Machine-learning estimates, not calculations

At the ML-HSE06 level, a vacancy on the Hf sublattice in the first coordination shell of the In_Hf substitutional defect in monoclinic HfO2 shows a neutral complex dissociation energy of 0.8 eV.